junction between Ga0.1875In0.8125As and In0.0625Al0.625Ga0.3125As0.1875Sb0.8125, strained to InP (001) by ML-HSE06 + SOC (remark: this method failed a lab check) → VBO (In0.8125Ga0.1875As − In0.0625Al0.625Ga0.3125As0.1875Sb0.8125) -0.40 eV
junction between Ga0.3125In0.6875P and In0.4375Al0.4375Ga0.125As, strained to Al0.5625Ga0.4375As (110) by ML-HSE06 + SOC (remark: this method failed a lab check) → VBO (In0.6875Ga0.3125P − In0.4375Al0.4375Ga0.125As) -0.33 eV
junction between Ga0.3125Al0.6875As and GaP0.5As0.5, strained to GaAs (001) by ML-HSE06 + SOC (remark: this method failed a lab check) → VBO (Al0.6875Ga0.3125As − GaAs0.5P0.5) -0.25 eV
junction between In0.25Al0.25Ga0.5As and AlSb0.25As0.75, strained to AlAs0.875Sb0.125 (001) by ML-HSE06 + SOC (remark: this method failed a lab check) → VBO (In0.25Al0.25Ga0.5As − AlAs0.75Sb0.25) 0.04 eV
Ge/In0.4375Al0.5Ga0.0625P on Ge(110) by ML-HSE06 + SOC (remark: this method failed a lab check) → VBO (Ge − In0.4375Al0.5Ga0.0625P) 1.35 eV
junction between MgS and Ge0.125Si0.875, strained to InP (001) by ML-HSE06 + SOC (remark: this method failed a lab check) → VBO (MgS − Si0.875Ge0.125) -2.14 eV
junction between Ga0.375In0.625P and InP0.25As0.75, strained to Al0.0625Ga0.9375As0.3125P0.6875 (001) by ML-HSE06 + SOC (remark: this method failed a lab check) → VBO (In0.625Ga0.375P − InAs0.75P0.25) -0.65 eV
In0.0625Al0.75Ga0.1875Sb/In0.625Ga0.375As0.8125Sb0.1875 on GaSb(110) by ML-HSE06 + SOC (remark: this method failed a lab check) → VBO (In0.0625Al0.75Ga0.1875Sb − In0.625Ga0.375As0.8125Sb0.1875) 0.14 eV
junction between Mg0.125Zn0.875Se and GaSb0.8125As0.1875, strained to Ge (110) by ML-HSE06 + SOC (remark: this method failed a lab check) → VBO (Zn0.875Mg0.125Se − GaAs0.1875Sb0.8125) -2.02 eV
junction between In0.8125Al0.1875Sb and In0.0625Al0.25Ga0.6875As0.4375Sb0.5625, strained to In0.75Ga0.25As (110) by ML-HSE06 + SOC (remark: this method failed a lab check) → VBO (Al0.1875In0.8125Sb − In0.0625Al0.25Ga0.6875As0.4375Sb0.5625) 0.68 eV
junction between GaAs and In0.5625Ga0.4375As0.0625P0.9375, strained to In0.875Al0.125As (001) by ML-HSE06 + SOC (remark: this method failed a lab check) → VBO (GaAs − In0.5625Ga0.4375As0.0625P0.9375) 0.38 eV
junction between In0.25Ga0.75As0.125Sb0.875 and In0.4375Ga0.5625P0.4375Sb0.5625, strained to InP (001) by ML-HSE06 + SOC (remark: this method failed a lab check) → VBO (In0.25Ga0.75As0.125Sb0.875 − In0.4375Ga0.5625P0.4375Sb0.5625) 0.42 eV
In0.125Ga0.875As0.5625P0.4375/Al0.3125Ga0.6875As0.875P0.125 on Al0.3125Ga0.6875As(001) by ML-HSE06 + SOC (remark: this method failed a lab check) → VBO (In0.125Ga0.875As0.5625P0.4375 − Al0.3125Ga0.6875As0.875P0.125) 0.06 eV
Si0.5625Ge0.40625Sn0.03125/Si0.53125Ge0.46875 on Si0.5Ge0.5(001) by ML-HSE06 + SOC (remark: this method failed a lab check) → VBO (Si0.5625Ge0.40625Sn0.03125 − Si0.53125Ge0.46875) 0.03 eV
junction between CdSe0.625S0.375 and Ga0.9375Al0.0625Sb, strained to GaSb (110) by ML-HSE06 + SOC (remark: this method failed a lab check) → VBO (CdS0.375Se0.625 − Al0.0625Ga0.9375Sb) -1.61 eV
junction between In0.875Ga0.125As0.875P0.125 and Al0.5In0.5As, strained to In0.4375Ga0.5625P (001) by ML-HSE06 + SOC (remark: this method failed a lab check) → VBO (In0.875Ga0.125As0.875P0.125 − In0.5Al0.5As) 0.34 eV
junction between InP and Ge0.875Si0.125, strained to Ge (110) by ML-HSE06 + SOC (remark: this method failed a lab check) → VBO (InP − Si0.125Ge0.875) -0.68 eV
junction between GaSb0.5P0.5 and GaP0.5625As0.4375, strained to GaAs (001) by ML-HSE06 + SOC (remark: this method failed a lab check) → VBO (GaP0.5Sb0.5 − GaAs0.4375P0.5625) 0.56 eV
junction between Ge0.3125Si0.6875 and Ge0.1875Si0.8125, strained to Si (110) by ML-HSE06 + SOC (remark: this method failed a lab check) → VBO (Si0.6875Ge0.3125 − Si0.8125Ge0.1875) 0.14 eV
Hg0.0625Zn0.9375Se0.5Te0.5/Zn0.25Cd0.3125Mg0.4375Se on InAs0.3125P0.6875(001) by ML-HSE06 + SOC (remark: this method failed a lab check) → VBO (Hg0.0625Zn0.9375Se0.5Te0.5 − Zn0.25Cd0.3125Mg0.4375Se) 0.91 eV
junction between In0.375Al0.625As0.8125P0.1875 and InP, strained to GaSb (001) by ML-HSE06 + SOC (remark: this method failed a lab check) → VBO (In0.375Al0.625As0.8125P0.1875 − InP) 0.13 eV
junction between Zn0.4375Cd0.5Mg0.0625S0.125Te0.875 and AlSb0.875As0.125, strained to Al0.5Ga0.5Sb (001) by ML-HSE06 + SOC (remark: this method failed a lab check) → VBO (Zn0.4375Cd0.5Mg0.0625S0.125Te0.875 − AlAs0.125Sb0.875) -0.39 eV
junction between InAs and Hg0.3125Cd0.125Mg0.5625S0.375Se0.625, strained to InAs (110) by ML-HSE06 + SOC (remark: this method failed a lab check) → VBO (InAs − Hg0.3125Cd0.125Mg0.5625S0.375Se0.625) 1.05 eV
junction between Cd0.9375Zn0.0625Se and In0.1875Al0.8125As0.25Sb0.75, strained to GaSb (110) by ML-HSE06 + SOC (remark: this method failed a lab check) → VBO (Zn0.0625Cd0.9375Se − In0.1875Al0.8125As0.25Sb0.75) -1.15 eV
junction between GaSb0.25As0.75 and In0.5Al0.5As0.8125P0.1875, strained to AlAs0.875Sb0.125 (001) by ML-HSE06 + SOC (remark: this method failed a lab check) → VBO (GaAs0.75Sb0.25 − In0.5Al0.5As0.8125P0.1875) 0.57 eV
junction between AlP0.25As0.75 and In0.125Al0.125Ga0.75As0.8125Sb0.1875, strained to GaAs0.75Sb0.25 (001) by ML-HSE06 + SOC (remark: this method failed a lab check) → VBO (AlAs0.75P0.25 − In0.125Al0.125Ga0.75As0.8125Sb0.1875) -0.74 eV
junction between Si and Ge0.53125Si0.46875, strained to Si0.71875Ge0.28125 (001) by ML-HSE06 + SOC (remark: this method failed a lab check) → VBO (Si − Si0.46875Ge0.53125) -0.41 eV
In0.0625Al0.9375N/GaN on Al0.1875Ga0.8125N(0001) by ML-HSE06 + SOC (remark: this method failed a lab check) → VBO (In0.0625Al0.9375N − GaN) -0.59 eV
junction between In0.75Ga0.25As0.6875P0.3125 and ZnTe0.625Se0.375, strained to GaSb (110) by ML-HSE06 + SOC (remark: this method failed a lab check) → VBO (In0.75Ga0.25As0.6875P0.3125 − ZnSe0.375Te0.625) 0.24 eV
junction between Zn0.875Cd0.125O and AlN, strained to GaN (0001) by ML-HSE06 + SOC (remark: this method failed a lab check) → VBO (Cd0.125Zn0.875O − AlN) 0.69 eV
junction between Si0.4375Ge0.4375Sn0.125 and Si, strained to GaAs (110) by ML-HSE06 + SOC (remark: this method failed a lab check) → VBO (Si0.4375Ge0.4375Sn0.125 − Si) 0.46 eV
junction between Al0.0625In0.9375As and In0.4375Ga0.5625As0.25P0.75, strained to In0.25Al0.75As (001) by ML-HSE06 + SOC (remark: this method failed a lab check) → VBO (In0.9375Al0.0625As − In0.4375Ga0.5625As0.25P0.75) 0.45 eV